Neither calculated nor measured, every value below is a machine-learned model's estimate of what the named method would find. Some random noise has been added.

With exchange and correlation described by ML-estimated HSE06, the binding energy (separated minus paired, all defects neutral) for a single Ti interstitial directly beside one C atom in an interstitial position in Ge (Fd-3m) is 2.38 eV.
In this work, the pairwise binding energy for a defect pair in SiGe (F-43m) with one N atom in an interstitial position next to interstitial Sc (remark: all defects neutral) at the ML-estimated HSE06 level is 2.92 eV.
The ML-estimated HSE06 functional places the neutral-state binding energy for the 1NN complex of a vacant Si site with substitutional Au on the Ge site in SiGe at about 1.3 eV.
With the ML-estimated HSE06 functional, the neutral-pair binding energy for a single Cu atom replacing Ge with one Li atom in place of a host Ge atom as its nearest neighbour in SiGe, ordered as zinc blende (the real alloy is random) works out to about 0.9 eV.
This section concerns the defect in Ge (Fd-3m) made by adding an interstitial C atom to a cluster of four N substituted next to a vacancy (remark: all defects neutral), whose incremental interstitial binding energy in ML-estimated HSE06 is about 2.88 eV.
Here the defect-pair binding energy (all species neutral, positive for attraction) for one Hf atom in place of a host Si atom with Sn on a host lattice site as its nearest neighbour in silicon is given by ML-estimated HSE06 as 0.46 eV.
Note that the ML-estimated HSE06 total neutral-cluster binding energy for a dopant-vacancy complex of composition SnInV in Ge (Fd-3m) is 1.85 eV.
The ML-estimated HSE06 stepwise interstitial binding energy for Ta at an interstitial site added to the vacancy-centred CV cluster in germanium (remark: all defects neutral) is 4.5 eV.
